Neural-network predictions for known or invented materials:

compound	space group	functional	Young's modulus [GPa]
intermetallic CaRuTi6	P4/mmm, No. 123	ML-DFT-r2SCAN	90
gadolinium mercury oxide Gd2HgO4	C2/m, No. 12	ML-r2SCAN+U	123